# Output of a DFT surrogate for real and hypothetical materials (not calculations)

ML-r²SCAN gives a NbZn$_3$/SiGe(110) Schottky junction an energy per unit interface area of 0.92 J m⁻².

ML-r²SCAN predicts that a Rh/β-Ga$_2$O$_3$(100) Schottky junction has an energy per unit interface area of 2.51 J m⁻².

ML-r²SCAN predicts that a TaGe$_2$/6H-SiC(000-1) Schottky junction has an energy per unit interface area of 2.26 J m⁻².

ML-r²SCAN gives a TiH$_2$/GaN(0001) Schottky junction an energy per unit interface area of -0.73 J m⁻².

ML-r²SCAN predicts that an YH$_2$/AlGaN$_2$(0001) Schottky junction has an energy per unit interface area of 0.66 J m⁻².

ML-r²SCAN predicts that a Mg/β-Ga$_2$O$_3$(001) Schottky junction has an energy per unit interface area of -4.82 J m⁻².

ML-r²SCAN gives an α-FeSi$_2$/ZnO(10-10) Schottky junction an energy per unit interface area of -0.36 J m⁻².

ML-r²SCAN predicts that a Ta$_3$B$_4$/GaN(0001) Schottky junction has an energy per unit interface area of 1.20 J m⁻².

ML-r²SCAN predicts that ZrNi3 on Si(110), with segregated Te has an energy per unit interface area of 0.45 J m⁻².

ML-r²SCAN predicts that YGe on AlN(0001) has an energy per unit interface area of 1.77 J m⁻².

ML-r²SCAN gives a TiAl/CdSe(10-10) Schottky junction an energy per unit interface area of 0.18 J m⁻².

ML-r²SCAN gives ScAl3 on AlGaN2(10-10) an energy per unit interface area of 0.51 J m⁻².

ML-r²SCAN gives a TiIr/GaP(001) Schottky junction an energy per unit interface area of 0.65 J m⁻².

ML-r²SCAN predicts that YIr on diamond(001) has an energy per unit interface area of 3.23 J m⁻².

ML-r²SCAN predicts that a HfB$_2$/AlGaN$_2$(10-10) Schottky junction has an energy per unit interface area of 1.65 J m⁻².

ML-r²SCAN predicts that a Mo$_3$Ge/H-terminated diamond(001) Schottky junction has an energy per unit interface area of 2.28 J m⁻².

ML-r²SCAN predicts that Hf2Au on GaP(001) has an energy per unit interface area of 0.12 J m⁻².

ML-r²SCAN gives a Ti$_2$Ga/AlGaN$_2$(0001) Schottky junction an energy per unit interface area of -0.62 J m⁻².

ML-r²SCAN gives a TaB/BeTe(001) Schottky junction an energy per unit interface area of 2.31 J m⁻².

ML-r²SCAN predicts that a TaPt$_2$/GaSb(110) Schottky junction has an energy per unit interface area of 0.68 J m⁻².

ML-r²SCAN gives a Ta$_2$AlC/AlGaAs$_2$(001) Schottky junction an energy per unit interface area of 0.88 J m⁻².

ML-r²SCAN gives a Hf$_2$Si/GaAs(001) Schottky junction an energy per unit interface area of 0.53 J m⁻².

ML-r²SCAN predicts that a LaRu$_2$/InAlP$_2$(001) Schottky junction has an energy per unit interface area of -1.63 J m⁻².

ML-r²SCAN gives a Co$_2$Si/Si(110) Schottky junction, with segregated Ag an energy per unit interface area of 0.73 J m⁻².

ML-r²SCAN predicts that a Ti$_2$Pd$_3$/AlP(110) Schottky junction has an energy per unit interface area of 0.53 J m⁻².

ML-r²SCAN predicts that a Co/BAs(001) Schottky junction has an energy per unit interface area of 1.96 J m⁻².

ML-r²SCAN predicts that Zr5Ge3 on diamond(110) has an energy per unit interface area of 3.68 J m⁻².

ML-r²SCAN gives a TiPdGe/c-BN(110) Schottky junction an energy per unit interface area of 3.22 J m⁻².

ML-r²SCAN predicts that a Hf$_2$Pd/Si(111) Schottky junction has an energy per unit interface area of 0.15 J m⁻².

ML-r²SCAN gives a PdCoO$_2$/CdS(0001) Schottky junction an energy per unit interface area of -1.06 J m⁻².

ML-r²SCAN predicts that a Ti$_5$Sn$_3$/ZnS(001) Schottky junction has an energy per unit interface area of -0.11 J m⁻².

ML-r²SCAN predicts that a PtGe$_2$/InP(001) Schottky junction has an energy per unit interface area of 0.67 J m⁻².